* ZnIrSbS2 in Pca21, S-site Cl (Cl_S), defect formation energy minimized over growth conditions: ML-r²SCAN+rVV10 with HSE06 band edges (remark: further charges may be stable) defect formation energy at the valence band maximum (q = +1) 0.27 eV